Estimates for ideal, clean interfaces

With estimated r²SCAN+rVV10, we obtain for the Cd(0001)–C54-structured TiSi2(010) interface (remark: this method has passed no lab check, and failed one on pairs that react) an ideal work of separation of 1.4 J m-2.
Calculations on the Mg2Si(111) [Fm-3m]/AlAs(110) [F-43m] interface with estimated r²SCAN+rVV10 yield an ideal work of separation of 0.77 J m-2.
With estimated r²SCAN+rVV10, we obtain for P63mc MoN(10-10) on C2/c Ba2ZnO3(001) (remark: this method failed a lab check: work of separation) an ideal work of separation of 1.82 J m-2.
Calculations on P63/mmc Ru(10-11) on I4/mcm Mo5Si3(110) with estimated r²SCAN+rVV10 yield an ideal work of separation of 5.41 J m-2.
Calculations on the RuB2(001) [Pmmn]/Au(100) [Fm-3m] interface with estimated r²SCAN+rVV10 yield an ideal work of separation of 3.13 J m-2.
Calculations on the CaO2(001) [I4/mmm]/CaGe2O5(10-1) [P-1] interface with estimated r²SCAN+rVV10 yield an ideal work of separation of 0.9 J m-2.
With estimated r²SCAN+rVV10, we obtain for the LaB6(111) [Pm-3m]/Re(0001) [P63/mmc] interface an ideal work of separation of 3.31 J m-2.
With estimated r²SCAN+rVV10, we obtain for R3m NiS(11-20) on R3m BaTiO3(11-20) (remark: this method failed a lab check: work of separation) an ideal work of separation of 0.61 J m-2.
Calculations on the RuAl(110)–corundum-structured Al2O3(01−12) interface with estimated r²SCAN+rVV10 (remark: this method failed a lab check: a work of adhesion's change between two substrates) yield an ideal work of separation of 1.5 J m-2.
Calculations on the V2C(111) [Pbcn]/ZrTe3(10-1) [P21/m] interface with estimated r²SCAN+rVV10 yield an ideal work of separation of 2.64 J m-2.
Calculations on the BaO2(001) [I4/mmm]/PbTiO3(210) [P4mm] interface with estimated r²SCAN+rVV10 yield an ideal work of separation of 1.04 J m-2.
With estimated r²SCAN+rVV10, we obtain for Fm-3m Na2O(110) on R-3m Sr3V2O8(01-12) an ideal work of separation of 1.11 J m-2.